Values estimated by a neural network for materials that may not exist (not first-principles results):

Formula & Space group & System & Method & Percentage contribution of tunneling to thermal conductivity \\
\hline
B2 Ca1 Ge2 O8 & Pnma & evaluated at temperature T = 300 K & ML-DFT-r2SCAN & 14 \\